Estimated by a model fitted to DFT

[ML-r2SCAN+rVV10] Pm-3m NiAl(110) on I-42m Cu2CdSnS4(001) (remark: this method failed a lab check: work of separation): work per unit area to separate the interface into two free surfaces = 0.98 J/m2